Ba₆Lu₂W₃O₁₈ (space group R3̄m) by ML-r²SCAN, over all directions => CBM effective mass 1.82 m0
SrHfO3/LaScO3 on PrScO3(001) by an ML model of a dielectric-dependent hybrid with spin–orbit coupling (remark: this method failed a lab check) => CBM of the second layer relative to the first layer 0.32 eV
Mo(110) on KCl(001) by ML-r²SCAN+rVV10 with HSE06 band edges => E_c − E_F at the interface 2.04 eV
melt-quenched amorphous GaSi by ML-r²SCAN+rVV10 (remark: a learned potential made the glass) => Young modulus 88 GPa